Estimated by a model fitted to DFT

- bixbyite In2O3, W occupying one In site with a single La atom replacing In as its nearest neighbour: surrogate HSE06 binding energy (positive if they attract) (Fermi level at mid-gap) 0.19 eV
- c-Si, interstitial C atom as a nearest neighbour of an empty Si lattice site: ML-estimated HSE06 association energy for v_Si(-1) + C_i(0) → v_Si–C_i(-1) 3 eV
- hexagonal BN, C on N's site next to W on B's site: surrogate HSE06 binding energy with the Fermi level at mid-gap 2.37 eV
- β-Ga2O3, Mo on Ga's site next to Mo on Ga's site: surrogate HSE06 complex binding energy with E_F at mid-gap -0.3 eV
- hexagonal La2O3 (P-3m1), Lu_La-Sr_La complex: ML-HSE06 charge-neutral pair binding energy 0.26 eV
- 4H-SiC (P63mc), F_C substitutional defect next to substitutional B on the Si site: surrogate HSE06 binding energy (positive if they attract) (Fermi level at the conduction band's bottom) 1.25 eV
- HfZrO4 (Pc), W on Zr's site next to interstitial Li, an ordered alloy: ML-estimated HSE06 pair binding energy (W_Zr(+1) + Li_i(+1) → W_Zr–Li_i(+2)) 0.08 eV
- alpha-quartz SiO2 (P3221), P in place of one O atom next to the Si vacancy: ML-estimated HSE06 binding energy (positive if they attract) (P_O(-1) + v_Si(-2) → P_O–v_Si(-3)) 4.14 eV
- zircon, ZrSiO4, complex of Ga on the Zr site and Zn in place of one Si atom: ML-HSE06 binding energy with the Fermi level at mid-gap -0.44 eV
- sphalerite ZnSe, complex of substitutional W on the Zn sublattice and interstitial O: ML-estimated HSE06 binding energy when E_F lies at the conduction band's bottom 0.27 eV
- monoclinic HfO2, nearest-neighbor pair of a W_Hf substitution and P replacing an O atom: ML-HSE06 pair binding energy at total charge 0 1.2 eV
- fluorite CeO2, Cl on O's site next to Hf on Ce's site: ML-predicted HSE06 binding energy (positive if they attract) (Cl_O(+3) + Hf_Ce(+1) → Cl_O–Hf_Ce(+4)) 0.25 eV
- monoclinic ZrO2, Nb_Zr-Nb_Zr complex: surrogate HSE06 binding energy for E_F pinned at the conduction band's bottom -0.1 eV
- bixbyite Sc2O3, Hf at a site normally held by Sc immediately neighbouring interstitial Cl: surrogate HSE06 energy released by the reaction Hf_Sc(-1) + Cl_i(-1) → Hf_Sc–Cl_i(-2) 0.48 eV
- zinc-blende ZnTe, interstitial manganese beside germanium replacing a zinc atom: ML-estimated HSE06 binding energy with the Fermi level at mid-gap 0.5 eV
- zinc-blende BAs, Ag_B-O_i complex: ML-predicted HSE06 neutral complex dissociation energy 0.54 eV
- rutile TiO2 (P42/mnm), As occupying one O site directly beside La occupying one Ti site: surrogate HSE06 complex binding energy for total charge -2 -0.19 eV
- zinc-blende GaAs (F-43m), interstitial Na atom and an interstitial As atom side by side: estimated HSE06 binding energy of the complex formed via As_i(+1) + Na_i(+1) → As_i–Na_i(+2) -0.05 eV
- α-Al2O3 (R-3c), Ni interstitial beside a N atom occupying an O site: estimated HSE06 binding energy (Fermi level at mid-gap) 1.2 eV
- rock-salt MgO, Zn_Mg-Mn_i complex: estimated HSE06 binding energy of the pair in charge state +2 0.49 eV
- HfSiO4 (I41/amd), Nb occupying one Hf site and one Ga atom in place of a host Hf atom side by side: surrogate HSE06 neutral complex dissociation energy 3.5 eV
- diamond, complex of interstitial manganese and interstitial manganese: surrogate HSE06 binding energy evaluated at the conduction band's bottom 2.35 eV
- In0.5Ga0.5As, with In and Ga in alternate (001) planes (the real alloy is mostly random), complex of the Ti-on-In substitution and the Al-on-Ga substitution at nearest-neighbour separation: estimated HSE06 defect-pair binding energy for Al_Ga(0) + Ti_In(+1) → Al_Ga–Ti_In(+1) -0.04 eV
- wurtzite ZnO, Na_Zn-Na_Zn pair: surrogate HSE06 binding energy of the -1 complex -0.07 eV
- zinc-blende InP, complex of Nb substituting for In and a F_i interstitial: ML-estimated HSE06 binding energy of the neutral pair 1.36 eV
- quartz-type GeO2, Na occupying one Ge site as a nearest neighbour of the Cu_i defect: ML-predicted HSE06 pair binding energy (Na_Ge(0) + Cu_i(+1) → Na_Ge–Cu_i(+1)) 2.53 eV
- molybdenite (MoS2) (No. 194), interstitial nitrogen next to interstitial vanadium: estimated HSE06 association energy for N_i^-1 + vanadium_i^+1 -> (N_i-vanadium_i)^0 (positive = bound) 1.64 eV
- fluorite CaF2, Br_F-W_Ca pair: surrogate HSE06 binding energy (positive if they attract) (Br_F(-1) + W_Ca(-2) → Br_F–W_Ca(-3)) 1.47 eV
- cuprite Cu2O, empty O lattice site paired with an interstitial Be atom at nearest-neighbour distance: ML-HSE06 binding energy of the 0 complex 0.48 eV
- diamond-cubic Ge (Fd-3m), Al on Ge's site next to Te on Ge's site: ML-predicted HSE06 binding energy (positive if they attract) (between neutral defects) 1.59 eV
- beta-Si3N4, interstitial Si as a nearest neighbour of one P atom in place of a host Si atom: ML-estimated HSE06 binding energy (positive if they attract) (P_Si(-1) + Si_i(-2) → P_Si–Si_i(-3)) 2.72 eV
- 2H-WS2 (P63/mmc), Mo at a W site paired with an extra, interstitial Ni atom: ML-HSE06 complex binding energy for total charge 0 -0.06 eV